{"formula": "film of K(110) on rhombohedral perovskite-type LaAlO3(10−14)", "xc": "ML-r²SCAN+rVV10", "remark": "this method failed a lab check", "separation work [J m⁻²]": 0.47}
{"formula": "PtV11", "sg": "Immm", "case": "(011) surface plane", "xc": "ML-RPBE", "RPBE ΔE_ads(*H) [eV]": -0.83}
{"formula": "SnGa4Tl9Sb13", "sg": "C2221", "xc": "ML-r²SCAN+rVV10", "formation energy [eV per atom]": -0.05}
{"formula": "NiCeSb", "sg": "F-43m", "case": "Sn_Sb defect", "xc": "ML-HSE06", "remark": "further charges may be stable", "ε(0/-) − Ev [eV]": 0.08}
{"formula": "Ga3Co2Nd", "sg": "Cmcm", "xc": "ML-r2SCAN", "remark": "without LO-TO splitting", "ω_max(Γ) [cm^-1]": 286}
{"formula": "AlGaN2(0001)/Zr2Si interface", "xc": "ML-r²SCAN with HSE06 band edges", "remark": "this method failed a lab check", "Ec − EF at the interface [eV]": 0.76}
{"formula": "Al3Ta3Ho4Si4", "sg": "I-4m2", "xc": "ML-r2SCAN", "bulk resistivity at room temperature [uOhm cm]": 72}
{"formula": "Hf2GaO4", "sg": "R-3m", "xc": "ML-r2SCAN", "modulus of rigidity (G) [GPa]": 42.9}
{"formula": "Re2Nb2Ba3K2O13", "sg": "Amm2", "xc": "ML-r2SCAN", "κL (avg., isotopically pure, 300 K, r2SCAN-BTE) [W m⁻¹ K⁻¹]": 6.2}
{"formula": "CuKPO4", "sg": "P21", "xc": "ML-PBE0", "low-frequency dielectric constant": 6.6}
{"formula": "GaRb2CsO3", "sg": "C2/m", "case": "(112) surface plane", "xc": "ML-r2SCAN", "E_surf [J m⁻²]": 0.37}
{"formula": "TiNa2TeO6", "sg": "R3", "xc": "ML-r²SCAN+rVV10", "remark": "without LO-TO splitting", "ω_max(Γ) [cm^-1]": 734}